These calculated values have been blurred a little, so none is exact

alpha-Al2O3 [R-3c], O–Cl defect pair (O_i–Cl_O); approximate HSE06 hybrid DFT; E_b (neutral defects, positive means attraction): 3.57 eV
HfO2 [Pca21], Si on Hf's site next to Ta on Hf's site; approximate HSE06 hybrid DFT; E_b (Si_Hf⁻² + Ta_Hf⁰ ⇌ (Si_Hf–Ta_Hf)⁻², positive means attraction): 0.1 eV
wurtzite GaN [P63mc], Li–As defect pair (Li_Ga–As_N); approximate HSE06 hybrid DFT (remark: As_N–Li_Ga(+2) can rearrange into a lower defect; As_N–Li_Ga(+2) has rearranged away from the named sites; As_N–Li_Ga can rearrange into a lower defect); E_b (As_N⁺¹ + Li_Ga⁺¹ ⇌ (As_N–Li_Ga)⁺², positive means attraction): 3.79 eV
monoclinic Ga2O3, Hf–C defect pair (Hf_Ga–C_O); approximate HSE06 hybrid DFT; E_b (C_O⁻² + Hf_Ga⁺¹ ⇌ (C_O–Hf_Ga)⁻¹, positive means attraction): 0.41 eV